Estimates for ideal, clean interfaces

{"compound": "P21/m HfSe3(001) on Fm-3m Xe(111)", "method": "ML-estimated r²SCAN+rVV10", "interface separation energy [J m⁻²]": 0.15}
{"compound": "LaPd3(110) covered by Cr3Si(100)", "method": "ML-estimated r²SCAN+rVV10", "interface separation energy [J m⁻²]": 3.51}
{"compound": "CaAg(001) covered by Pt(100)", "method": "ML-estimated r²SCAN+rVV10", "interface separation energy [J m⁻²]": 3.72}
{"compound": "CaI2(0001) covered by PbSe(111)", "method": "ML-estimated r²SCAN+rVV10", "interface separation energy [J m⁻²]": 0.21}
{"compound": "Sb2Se3(100) covered by CrB4(101)", "method": "ML-estimated r²SCAN+rVV10", "remark": "this method failed a lab check: work of separation", "interface separation energy [J m⁻²]": 1.05}
{"compound": "Rb2PbCl6(111) covered by YH2(111)", "method": "ML-estimated r²SCAN+rVV10", "remark": "this method failed a lab check: work of separation", "interface separation energy [J m⁻²]": 2.46}
{"compound": "rhombohedral InSe(0001) covered by Ti3InN(100)", "method": "ML-estimated r²SCAN+rVV10", "remark": "this method failed a lab check: work of separation", "interface separation energy [J m⁻²]": 1.8}
{"compound": "InSe(0001) [P-6m2] covered by ZrC(100)", "method": "ML-estimated r²SCAN+rVV10", "remark": "this method failed a lab check: work of separation", "interface separation energy [J m⁻²]": 0.53}
{"compound": "P4/mmm FePd(001) on Pmn21 WTe2(001)", "method": "ML-estimated r²SCAN+rVV10", "interface separation energy [J m⁻²]": 1.54}
{"compound": "CuZn(110) on a Mo2C(110) substrate", "method": "ML-estimated r²SCAN+rVV10", "remark": "this method has passed no lab check, and failed one on pairs that react", "work of interfacial separation per unit area [J m⁻²]": 3.24}
{"compound": "ZrC(100) covered by Er(10-11)", "method": "ML-estimated r²SCAN+rVV10", "interface separation energy [J m⁻²]": 2.72}
{"compound": "NiAl(110) covered by Fe2B(211)", "method": "ML-estimated r²SCAN+rVV10", "interface separation energy [J m⁻²]": 3.63}
{"compound": "CuInTe2(001) covered by Co2Al9(001)", "method": "ML-estimated r²SCAN+rVV10", "remark": "this method failed a lab check: work of separation", "interface separation energy [J m⁻²]": 1.76}
{"compound": "I4/mmm NbGa3(112) on P-6m2 TaN(10-11)", "method": "ML-estimated r²SCAN+rVV10", "interface separation energy [J m⁻²]": 3.6}
{"compound": "Ge(110) covered by AgAlS2(103)", "method": "ML-estimated r²SCAN+rVV10", "interface separation energy [J m⁻²]": 1.27}
{"compound": "orthorhombic BaTiO3(010) covered by Cd(10-10)", "method": "ML-estimated r²SCAN+rVV10", "remark": "this method failed a lab check: work of separation", "interface separation energy [J m⁻²]": 0.68}
{"compound": "BaPd(111) covered by Y2C(0001)", "method": "ML-estimated r²SCAN+rVV10", "interface separation energy [J m⁻²]": 1.62}
{"compound": "Ce(111) on a HfGeO4(112) substrate", "method": "ML-estimated r²SCAN+rVV10", "remark": "this method failed a lab check: a work of adhesion's change between two substrates", "work of interfacial separation per unit area [J m⁻²]": 3}
{"compound": "P4/mmm PdHg(111) on P-3m1 HfS2(0001)", "method": "ML-estimated r²SCAN+rVV10", "remark": "this method failed a lab check: work of separation", "interface separation energy [J m⁻²]": 0.83}
{"compound": "V8N(110) covered by TiRu(100)", "method": "ML-estimated r²SCAN+rVV10", "interface separation energy [J m⁻²]": 5.97}
{"compound": "Tl(0001) on a KCl(001) substrate", "method": "ML-estimated r²SCAN+rVV10", "remark": "this method failed a lab check: a work of adhesion's change between two substrates", "work of interfacial separation per unit area [J m⁻²]": 0.26}
{"compound": "PbS(100) covered by AuSn(10-11)", "method": "ML-estimated r²SCAN+rVV10", "remark": "this method failed a lab check: work of separation", "interface separation energy [J m⁻²]": 0.76}
{"compound": "KSmS2(10-11) covered by La2O2S(01-11)", "method": "ML-estimated r²SCAN+rVV10", "interface separation energy [J m⁻²]": 0.78}
{"compound": "TlBiS2(0001) covered by Mg(0001)", "method": "ML-estimated r²SCAN+rVV10", "remark": "this method failed a lab check: work of separation", "interface separation energy [J m⁻²]": 0.27}